Estimated by a model fitted to DFT

Task: estimate the surrogate r2SCAN+rVV10 result for Ho(0001) on MgF2(100) (remark: this method failed a lab check: work of separation).
Answer: work of separation W_sep 0.91 J m-2

Q: What does surrogate r2SCAN+rVV10 give for SrMoO4(001) on MgAs4(100)?
A: The work of separation W_sep is 0.4 J m-2.

Task: estimate the surrogate r2SCAN+rVV10 result for cubic CdSe(111)A on CaAgAs(10-10).
Answer: work of separation W_sep 1.15 J m-2

Q: What does surrogate r2SCAN+rVV10 give for ScAlN2(010) [wurtzite (10-10)] on NaH(100)?
A: The work of separation W_sep is 1.02 J m-2.

Task: estimate the surrogate r2SCAN+rVV10 result for CdTe(111)A on SrSi6N8(010).
Answer: work of separation W_sep 0.93 J m-2

Q: What does surrogate r2SCAN+rVV10 give for Bi4Se3(0001) on Fe3Al2Si4(021)?
A: The work of separation W_sep is 1.1 J m-2.

Q: What does surrogate r2SCAN+rVV10 give for P63/mmc Os(10-11) on Pnma SrCO3(100) (remark: this method failed a lab check: work of separation)?
A: The work of separation W_sep is 1.09 J m-2.

Task: estimate the surrogate r2SCAN+rVV10 result for Al(100) on Li(100).
Answer: work of separation W_sep 1.71 J m-2